Estimated by a model fitted to DFT

wurtzite AlN (P63mc), Be at an Al site next to an In_Al substitution by ML-HSE06 (remark: shallow levels aren't counted) -> CBM-referenced depth of ε(0/-1) 4.57 eV
monoclinic ZrO2 (P21/c), Cl-on-O substitution paired with an extra Cr atom between lattice sites at nearest-neighbour distance by estimated HSE06 (remark: shallow levels aren't counted) -> transition level below conduction band (+5/+4) 5.07 eV